Q: What does ML-r2SCAN+rVV10 give for amorphous scandium-silicon-selenium (30 at.% Sc, 9 at.% Si and 61 at.% Se) (remark: a learned potential made the glass)?
A: The density ρ is 4.03 g/cc.

Task: estimate the ML-r2SCAN+rVV10 result for MnAg8Bi8Ru7O32 [R3m].
Answer: plasma frequency 0.78 eV

Task: estimate the ML-r2SCAN meta-GGA result for amorphous indium-arsenic-selenium (31 at.% In, 37 at.% As and 32 at.% Se) (remark: a learned potential made the glass).
Answer: static dielectric constant ε_0 19.9

Q: What does ML-HSE06 hybrid DFT give for TlSeO2F [P21/m, No. 11]?
A: The predicted energy band gap is 3.88 eV.

Task: estimate the ML-r2SCAN meta-GGA result for La3Zn8Al3 [Immm].
Answer: bulk elastic modulus 71 GPa

Q: What does ML-r2SCAN with HSE06 band edges give for Al on Sn's site in Sn2O(SO4) [P-421c] (in the growth that favours it most) (remark: further charges may be stable)?
A: The energy of defect formation with the Fermi level at the gap centre is 2.44 eV.

Task: estimate the ML-r2SCAN+rVV10 with HSE06 band edges result for Y replacing S in Bi2Ca2S5 [P-3m1, No. 164] (remark: further charges may be stable).
Answer: acceptor ionization energy (0/−1) 1.55 eV

Task: estimate the ML-r2SCAN meta-GGA result for ReCaO4 [P21, No. 4].
Answer: predicted energy band gap 0.10 eV

Q: What does ML-r2SCAN+rVV10 give for a stack of two BiOI monolayers (remark: this method failed a lab check)?
A: The work of separation W_sep is 0.270 J/m².

Q: What does ML-DD-RSH-CAM give for an In monovacancy in InFr5Te4 [P-42m, No. 111] (remark: further charges may be stable)?
A: The acceptor ionization energy (0/−1) is 1.59 eV.

Q: What does ML-r2SCAN meta-GGA give for LaCu3O6 [P-1] (temperature: 300)?
A: The direction-averaged phonon thermal conductivity of the isotopically pure crystal at 300 K from the Boltzmann transport equation with r2SCAN is 10.5 W/m-K.

Q: What does ML-r2SCAN meta-GGA give for PtAg3Ni2Y9 [Pbcn, No. 60]?
A: The plasma frequency is 1.68 eV.

Q: What does ML-r2SCAN+rVV10 give for Al2MgI3Cl3 [R3, No. 146]?
A: The predicted energy band gap is 3.63 eV.

Q: What does ML-r2SCAN+U give for Sr2CrGeO6 [Fm-3m]?
A: The enthalpy of formation is -2.58 eV/atom.

Q: What does ML-r2SCAN+U give for Y2MnSnO6 [R3] (at 300 K)?
A: The lattice thermal conductivity κ_l in the absence of isotopic disorder is 7.1 W/m-K.

Q: What does ML-r2SCAN with HSE06 band edges give for a Ca monovacancy in TiCaSiO5 [C2/c, No. 15] (in the growth that favours it most) (remark: further charges may be stable)?
A: The energy of defect formation with the Fermi level at the gap centre is 1.70 eV.

Task: estimate the ML-r2SCAN meta-GGA result for a Pt6Cu4Hf5Lu5(10-1) slab [P2/m, No. 10].
Answer: work function 3.61 eV

Q: What does ML-r2SCAN meta-GGA give for HfZrCo2Sb2 [Pm]?
A: The electronic part of the relative permittivity at the r²SCAN level is 17.1.

Task: estimate the ML-r2SCAN+rVV10 result for a N10H17(11-1) slab [P-1, No. 2].
Answer: valence band maximum below the vacuum level 4.43 eV

Q: What does ML-r2SCAN meta-GGA give for LaCa3As3 [P213, No. 198]?
A: The m_h* is 0.48 m₀.

Q: What does ML-r2SCAN+rVV10 give for a-Ta25.4Mg5.6O69 (remark: a learned potential made the glass)?
A: The density ρ is 7.24 g/cc.

Task: estimate the ML-r2SCAN+rVV10 result for MgO (100) deposited on TaB2 (0001) (remark: this method failed a lab check).
Answer: W_sep 1.35 J/m²

Task: estimate the ML-HSE06 + spin-orbit coupling result for AlP/In0.3125Al0.25Ga0.4375As0.1875P0.8125 on GaP(001) (remark: this method failed a lab check).
Answer: hole barrier from AlP into In0.3125Al0.25Ga0.4375As0.1875P0.8125 -0.75 eV

Q: What does ML-r2SCAN+rVV10 with HSE06 band edges give for P-3m1 Sb2Te(0001) on P-4m2 Ga2AsP(100) [zincblende (110)], fit 2 (remark: this method failed a lab check)?
A: The φ_Bn is 1.20 eV.